# ML estimates for possibly hypothetical materials (not first-principles results)

ML-r2SCAN, quasi-harmonic to first order gives Cs6O6U (space group R-3) a r²SCAN orientation-averaged coefficient of linear thermal expansion at room temperature of 22.2 10⁻⁶/K.
ML-r2SCAN+rVV10 gives Al–Te–Se glass (25 at.% Al, 39 at.% Te and 36 at.% Se) (remark: a learned potential made the glass) a ΔE_f of -0.40 eV atom⁻¹.